{"formula": "P4_2/mnm CoF2 (100)/Fm-3m GeTe (100) heterojunction, fit 3", "xc": "ML-r2SCAN+rVV10 with HSE06 band edges", "valence offset (film less substrate) [eV]": -3.04}
{"formula": "R-3m RbDyS2 (10-14)/R-3c LaAlO3 (11-20) heterojunction", "xc": "ML-r2SCAN+rVV10 with HSE06 band edges", "remark": "4f levels left out", "valence offset (film less substrate) [eV]": 2.03}
{"formula": "I-4 InPS4 (100)/I4/mmm Ca4P2O (110) heterojunction", "xc": "ML-r2SCAN+rVV10 with HSE06 band edges", "valence offset (film less substrate) [eV]": -2.20}
{"formula": "P4_2/nmc Zn3P2 (100)/P4_12_12 TeO2 (101) heterojunction", "xc": "ML-r2SCAN+rVV10 with HSE06 band edges", "valence offset (film less substrate) [eV]": 2.56}
{"formula": "R-3m Bi2Se3 (0001)/I-42d AgInSe2 (110) heterojunction", "xc": "ML-r2SCAN+rVV10 with HSE06 band edges", "valence offset (film less substrate) [eV]": -0.15}
{"formula": "P63/mmc LiNbO2(0001) on P4/nmm AgLaOS(001)", "xc": "ML-r2SCAN+rVV10 with HSE06 band edges", "valence offset (film less substrate) [eV]": 1.20}
{"formula": "P2_1/c Ba2Bi2O5 (100)/Pmn2_1 Ag2HgSiS4 (010) heterojunction", "xc": "ML-r2SCAN+rVV10 with HSE06 band edges", "valence offset (film less substrate) [eV]": -0.48}
{"formula": "F-43m TiCoSb (100)/Cmme Pb2OClF (010) heterojunction", "xc": "ML-r2SCAN+rVV10 with HSE06 band edges", "valence offset (film less substrate) [eV]": 2.09}
{"formula": "Fm-3m Li2O (111)/P6_3mc IrC (11-20) heterojunction", "xc": "ML-r2SCAN+rVV10 with HSE06 band edges", "valence offset (film less substrate) [eV]": -1.83}
{"formula": "Pnma GdAlO3 (110)/P4/nmm BaHCl (001) heterojunction", "xc": "ML-r2SCAN+rVV10 with HSE06 band edges", "remark": "4f levels left out", "valence offset (film less substrate) [eV]": -1.33}
{"formula": "Cmcm Sr3Sn2O7 (100)/I-42d CuGaS2 (101) heterojunction", "xc": "ML-r2SCAN+rVV10 with HSE06 band edges", "valence offset (film less substrate) [eV]": -1.58}
{"formula": "Fd-3m C (100)/P4_2/mnm SnO2 (100) heterojunction", "xc": "ML-r2SCAN+rVV10 with HSE06 band edges", "valence offset (film less substrate) [eV]": 2.16}
{"formula": "Fm-3m SrO(100) on I41/a BaMoO4(101)", "xc": "ML-r2SCAN+rVV10 with HSE06 band edges", "valence offset (film less substrate) [eV]": 2.11}
{"formula": "I-42d CuGaSe2(110) on P41212 TeO2(100), fit 2", "xc": "ML-r2SCAN+rVV10 with HSE06 band edges", "valence offset (film less substrate) [eV]": 1.96}
{"formula": "P-3m1 CaMg2N2 (10-11)/P4mm BaTiO3 (100) heterojunction", "xc": "ML-r2SCAN+rVV10 with HSE06 band edges", "valence offset (film less substrate) [eV]": 1.86}
{"formula": "Fm-3m KF(100) on Amm2 BaTiO3(010)", "xc": "ML-r2SCAN+rVV10 with HSE06 band edges", "valence offset (film less substrate) [eV]": -2.58}